Predictions of a model fitted to DFT for possibly hypothetical materials (not simulated directly)

At the ML-HSE06 level, Bi2CrSbO7 (space group Imma) shows an ε_∞ of 5.45.
At the ML-r2SCAN level, the Mg-Ru-Zn compound Mg6RuZn12 (space group R-3) shows an unscreened plasma frequency of 4.10 eV.
According to ML-HSE06, H5As3S10 (space group P-1) has an ε_∞ of 4.29.
According to ML-r2SCAN with HSE06's shift, a-Te-Sb-Al (10 at.% Sb and 8 at.% Al, balance Te) (remark: a learned potential made the glass; this method failed a lab check) has an estimated E_Tauc of 0.59 eV.
According to ML-r2SCAN+rVV10, two-layer LuPS4 (remark: this method failed a lab check) has an ideal work of separation of 0.228 J m-2.
According to ML-HSE06, the (10-12) surface of Ba6Th3ZrGe2O18 (space group P-3m1) (from the bulk band edges) has an IP of 5.52 eV.
According to an ML model of a dielectric-dependent hybrid+SOC, KSb0.5Ta0.5O3/Pb0.5Ba0.5TiO3 grown on BiAl0.5Lu0.5O3(001) (remark: this method failed a lab check) has a valence band step from Ba0.5Pb0.5TiO3 to KTa0.5Sb0.5O3 of -1.59 eV.
According to ML-r2SCAN, the (100) surface of Ba4Fe3S6F4 (space group Pnma) has an IP of 4.30 eV.